Output of a DFT surrogate for known or invented materials (not simulated directly):

- Nb3CS3 [P21/m]: ML-DFT (r2SCAN) plasma frequency 2.80 eV
- single-layer MoS$_{2}$ on a TiS$_{2}$ electrode: ML-r2SCAN+rVV10 unrelaxed work of separation 0.28 J/m²
- Cs$_{2}$LiAlAsP [Pbam]: ML-r2SCAN+rVV10 predicted band gap 1.44 eV
- Ca$_{15}$Y$_{2}$Mn$_{14}$Zn$_{9}$Sn$_{7}$ [I$\bar{4}$m2]: ML-DFT (r2SCAN) shear modulus 32.7 GPa
- Al$_{2}$O$_{3}$ with a crystalline Ta$_{3}$TiC$_{4}$ overlayer, with 2 interfacial O atoms per nm²: ML-DFT (r2SCAN) (remark: a learned potential made the glass; this method failed a lab check) effective work function 5.10 eV
- Y$_{5}$AlSe$_{4}$ [I4/m]: ML-DFT (r2SCAN) plasma frequency 3.70 eV
- BeFO$_{3}$·H$_{2}$O [P2$_{1}$2$_{1}$2$_{1}$]: ML-DFT (r2SCAN) (remark: without LO-TO splitting) highest zone-center phonon frequency 3581 cm-1
- ordered WSe$_{0.5}$S$_{1.5}$ [Pm], substitutional N impurity at the S site: ML-hybrid DFT (HSE06) (remark: further charges may be stable) transition level above valence band (0/-1) 0.11 eV